Machine-learning estimates, not calculations

β-BeO₂H₂(101) covered by rhombohedral Al₂O₃(0001) was studied in estimated r2SCAN+rVV10, where its W_sep equals 1.04 J m⁻². Within estimated r2SCAN+rVV10, zinc-blende ZnTe(110) covered by orthorhombic Ag₂BaSnS₄(001) is found to have a W_sep of 0.32 J m⁻². Within estimated r2SCAN+rVV10, hexagonal MoSe₂(0001) covered by CrB-type NiB(010) (remark: this method failed a lab check: work of separation) is found to have a W_sep of 0.79 J m⁻². Within estimated r2SCAN+rVV10, cubic YMg(100) covered by orthorhombic ScSi(010) is found to have a W_sep of 2.55 J m⁻². Within estimated r2SCAN+rVV10, monoclinic Ir₄Si₅(001) covered by monoclinic NbSe₃(10-1) is found to have a W_sep of 0.91 J m⁻². Pmmn Cu3Sn(100) on Fm-3m Co2FeAl(110) was studied in estimated r2SCAN+rVV10, where its W_sep equals 3.31 J m⁻². SiC(111)B (F-43m) covered by hexagonal ZnO(0001)A was studied in estimated r2SCAN+rVV10, where its W_sep equals 5.83 J m⁻². Within estimated r2SCAN+rVV10, fcc Pb(100) covered by rock-salt TbAs(100) is found to have a W_sep of 0.68 J m⁻². C15 YRh₂(110) covered by η′-Cu₆Sn₅(001) was studied in estimated r2SCAN+rVV10, where its W_sep equals 3.07 J m⁻². cubic LaP(100) covered by tetragonal Ba₂CaWO₆(110) was studied in estimated r2SCAN+rVV10, where its W_sep equals 1.49 J m⁻². a Sc(0001) coating on Sr-ended SrSnO₃(010) was studied in estimated r2SCAN+rVV10 (remark: this method failed a lab check: a work of adhesion's change between two substrates), where its W_sep equals 1.75 J m⁻². Within estimated r2SCAN+rVV10, cubic CuCl(110) covered by wurtzite-derived Zn₂PN₃(100) is found to have a W_sep of 0.31 J m⁻². Within estimated r2SCAN+rVV10, P-31m Li2ZrF6(10-10) on Pbcn AlTaO4(010) is found to have a W_sep of 1.35 J m⁻². Fm-3m Au(100) on Pm-3m Ca3SnO(100) was studied in estimated r2SCAN+rVV10 (remark: this method failed a lab check: work of separation), where its W_sep equals 1.38 J m⁻². Within estimated r2SCAN+rVV10, γ-AgI(100) covered by rhombohedral NaTmS₂(0001) is found to have a W_sep of 0.65 J m⁻². orthorhombic PtSi(101) covered by hexagonal Nb₂AlC(0001) was studied in estimated r2SCAN+rVV10, where its W_sep equals 4.45 J m⁻².